Meanwhile, the ML-estimated band-gap energy of La2Zr0.95P0.05S5 is 2.2 eV.